Estimates, from a fitted model

For each compound: ML-estimated static permittivity; ML-estimated Young's modulus [gigapascals]; ML-estimated energy gap [eV]; ML-estimated thermal expansion coefficient [10⁻⁶/K]; ML-estimated incompressibility [GPa]
As2P3Te9 = 76 35.4 0.8 17.2 28.8
Ba4NaO9Y3 = 23 126 4.9 13.2 93
CsLi2Cl3 = 8 27.5 8.5 45.3 21.1
LiCa0.6Zn0.4PO4 = 9 103 6.6 12.8 78
CuNb2Bi2O9 = 42 123 2.2 8.1 89
Co0.1Cu0.9TeTiO6 = 21 187 2.5 7.1 146
CsTeF5 = 7.6 20.2 5.8 30.8 13.5
HoGa4SbPb2O12 = 26 127 3.6 7.6 116
Zn3NdTa3O12 = 22 172 4.0 7.7 162
Cs2Ta2SrO7 = 38 127 3.8 13.1 82
ErTiTaS6 = 43 68 0.72 13.5 49.9
I0.92F0.08 (Cmce) = 5.7 13.5 1.2 52.0 9.0
Ca7Zn2Mo2N10 = 15 127 2.3 10.8 97
Cd0.97Co0.03Cl2 = 7.4 28.4 5.4 24.4 24.6
Ca2Cu3Br2O4 = 8 67 1.6 16.4 47.3
La7Hf6ScO24 = 25 223 5.2 8.7 167
Li2SeMnO6 = 9 106 2.4 16.0 64
Gd0.94Bi0.06CrO3 = 25 247 3.0 8.6 201
SrSn0.44Ti0.56O3 (#99) = 55 235 3.3 9.1 155
PbMgO3 = 13 173 2.6 9.1 139
Cd2CuAs2O8 (#2) = 9 88 2.9 8.1 76
ZrNb2O7 = 40 174 3.4 2.3 132
RbSbBr4 = 14 14.4 2.7 37.7 11.3
CsMg(NO3)Cl2 = 4.5 21.3 4.9 29.0 16.6
SrP2FeO7 = 8 94 3.5 11.6 66
Co3.92Ni0.08H6Se4O15 = 7.8 66 3.6 17.3 49.4
GdTiAgO4 = 36 131 3.1 8.9 132
GdIrO3 = 14 189 1.7 6.9 198
CsZn(OLi)3·3H2O = 7.2 40.4 5.2 22.2 25.7
Lu2P2O7 = 8 150 7.3 5.8 145
Sr3LaNb3S12 (#148) = 25 63 1.7 13.6 52
O4PbPt = 15 162 1.3 4.9 185